# Output of a DFT surrogate for known or invented materials (not calculations)

When Sr2Ir4Ga3Sn [P-4m2] is calculated with ML-DFT (r2SCAN), the predicted E_gap is 0.00 eV.
We ran ML-r2SCAN+rVV10 on bilayer SrCl2 (remark: this method failed a lab check) and found that its interfacial work of separation is 0.266 J/m^2.
When a Si-on-Al antisite in AlLiSi [F-43m, #216] is calculated with ML-hybrid DFT (HSE06) (remark: further charges may be stable), the transition level ε(+/0) measured from the VBM is 0.44 eV.
When Cr substituting for Mg in MgCa5Te6 [C2/m, #12] is calculated with ML-r2SCAN+rVV10 with HSE06 band edges (remark: further charges may be stable), the transition level ε(0/−) measured from the VBM is 1.66 eV.
We ran ML-r2SCAN+rVV10 on CuPd(110) deposited on AlF3(01−12) (remark: this method failed a lab check) and found that its ideal work of separation (W_sep) is 0.39 J/m^2.
We ran ML-r2SCAN+rVV10 with HSE06 band edges on rhombohedral RbLaO2(0001) with a hexagonal Ti(0001) overlayer (remark: this method failed a lab check) and found that its E_c − E_F at the interface is 4.14 eV.
When F on Ag's site in Gd2Ga5AgTe2Se9 [C2] is calculated with ML-r2SCAN+rVV10 with HSE06 band edges (remark: further charges may be stable), the transition level ε(0/−) measured from the VBM is 0.49 eV.
When ordered Cs0.5Rb0.5K2P [R-3m, #166] is calculated with ML-DFT (r2SCAN), the static ε_r is 16.0.